Estimates, from a fitted model

The ML-estimated longitudinal sound velocity of MnDy$_{4}$Ga is generally given as 3.46 km/s.

Property summary for Eu$_{3}$BIn: ML-estimated P-wave velocity, 3.33 km/s.